Approximate values from a learned model for materials that may not exist (not first-principles results)

Calculations on monoclinic H6Se5S2N4 in Cc, No. 9 with ML-r²SCAN+rVV10 yield a formation energy per atom of -0.1 eV atom⁻¹. With ML-r²SCAN+rVV10, we obtain for orthorhombic La3NiSn2 in Pnma, No. 62 a shear elastic modulus of 27 GPa. With ML-r²SCAN+rVV10, we obtain for the (001) face of tetragonal scandium pyrogermanate in P4_32_12, No. 96 an E_vac − E_VBM of 7.1 eV. Calculations on Fm-3m ScS(100) on P6_3/mmc C(0001) with ML-r²SCAN+rVV10 (remark: this method failed a lab check) yield a work of interfacial separation of 0.5 J/m². Calculations on the (001) surface of Sr2Am6NiMo2O18 in I-4m2 with ML-r²SCAN yield an E_vac − E_F of 3.7 eV. Calculations on Si(001) covered by LaPb3, with segregated C with ML-r²SCAN yield a specific interfacial energy of 0.8 J/m². With ML-r²SCAN, we obtain for orthorhombic BaInNb2N5 in Cmcm, No. 63 a formation energy per atom of -0.9 eV atom⁻¹. Calculations on orthorhombic YAgGe2Se4 in Fmm2, No. 42 with ML-r²SCAN yield a predicted band-gap energy of 0.8 eV. Calculations on CdZnTe2(001) covered by Ba with ML-r²SCAN with HSE06 band edges (remark: this method failed a lab check) yield an electron barrier height of 0.0 eV. With ML-r²SCAN+rVV10, we obtain for monolayer α-In2Se3 (tetrahedral In down) on NbN(100) a work of separation without relaxation of 1.5 J/m². Calculations on an isolated Sb solute atom in hexagonal cobalt in P6_3/mmc, No. 194 with ML-r²SCAN yield a ΔH_sol (elemental solute reference) of 0.7 eV. With ML-RPBE, we obtain for the (110) surface of ThScCu4 in F-43m a RPBE adsorption energy of N of -2.0 eV.